Surrogate-model predictions

orthorhombic Sc2S3 (001)/cubic ZnS (110) by ML-estimated r2SCAN+rVV10 => work of separation 1.14 J/m²